Surrogate-model predictions for real and hypothetical materials.

- Pt3Re/amorphous HfO2: ML-r²SCAN (remark: a learned potential made the glass; this method failed a lab check) WF_eff 4.8 eV
- crystalline V3Pt/amorphous ZrO2: ML-r²SCAN (remark: a learned potential made the glass; this method failed a lab check) WF_eff 3.9 eV
- Ca3Sn/amorphous SiO2: ML-r²SCAN (remark: a learned potential made the glass; this method failed a lab check) WF_eff 2.9 eV
- crystalline Re3AlN4 on amorphous Al2O3: ML-r²SCAN (remark: a learned potential made the glass; this method failed a lab check) WF_eff 4.4 eV
- Ti3Ta/amorphous SiO2: ML-r²SCAN (remark: a learned potential made the glass; this method failed a lab check) WF_eff 3.8 eV
- AlSr/amorphous Al2O3: ML-r²SCAN (remark: a learned potential made the glass; this method failed a lab check) WF_eff 3.3 eV
- GaZn/amorphous Al2O3: ML-r²SCAN (remark: a learned potential made the glass; this method failed a lab check) WF_eff 3.9 eV
- Mo/amorphous HfSiO4: ML-r²SCAN (remark: a learned potential made the glass; this method failed a lab check) WF_eff 4.1 eV
- Mo3Pd/amorphous Al2O3: ML-r²SCAN (remark: a learned potential made the glass; this method failed a lab check) WF_eff 4.2 eV
- PdZn/amorphous HfO2: ML-r²SCAN (remark: a learned potential made the glass; this method failed a lab check) WF_eff 4.1 eV
- crystalline CuTa on amorphous Al2O3: ML-r²SCAN (remark: a learned potential made the glass; this method failed a lab check) WF_eff 4.0 eV
- crystalline MoAlN2/amorphous HfSiO4: ML-r²SCAN (remark: a learned potential made the glass; this method failed a lab check) WF_eff 3.9 eV
- crystalline BiTiC2 on amorphous HfO2: ML-r²SCAN (remark: a learned potential made the glass; this method failed a lab check) WF_eff 4.1 eV
- crystalline Ta3V/amorphous ZrO2: ML-r²SCAN (remark: a learned potential made the glass; this method failed a lab check) WF_eff 3.7 eV
- crystalline V3Ag/amorphous HfO2: ML-r²SCAN (remark: a learned potential made the glass; this method failed a lab check) WF_eff 3.8 eV
- Pt3Cd/amorphous HfSiO4, with 4.5 interfacial O atoms per nm²: ML-r²SCAN (remark: a learned potential made the glass; this method failed a lab check) WF_eff 5.8 eV
- Au3Ba/amorphous Al2O3, with 7 interfacial O atoms per nm²: ML-r²SCAN (remark: a learned potential made the glass; this method failed a lab check) WF_eff 4.6 eV
- HfCa/amorphous HfSiO4: ML-r²SCAN (remark: a learned potential made the glass; this method failed a lab check) WF_eff 3.7 eV
- crystalline V3Lu/amorphous ZrO2, with 2 interfacial O atoms per nm²: ML-r²SCAN (remark: a learned potential made the glass; this method failed a lab check) WF_eff 3.5 eV
- crystalline TaNbN2/amorphous HfSiO4: ML-r²SCAN (remark: a learned potential made the glass; this method failed a lab check) WF_eff 4.9 eV
- largely disordered CrBi/amorphous ZrO2, with 4.5 interfacial O atoms per nm²: ML-r²SCAN (remark: a learned potential made the glass; this method failed a lab check) WF_eff 4.4 eV
- crystalline Ta3Be on amorphous Al2O3 with 7 O/nm² between them: ML-r²SCAN (remark: a learned potential made the glass; this method failed a lab check) WF_eff 4.0 eV
- Re3Ta/amorphous HfSiO4, with 7 interfacial O atoms per nm²: ML-r²SCAN (remark: a learned potential made the glass; this method failed a lab check) WF_eff 4.9 eV
- crystalline Hf3MoC4/amorphous HfSiO4: ML-r²SCAN (remark: a learned potential made the glass; this method failed a lab check) WF_eff 4.4 eV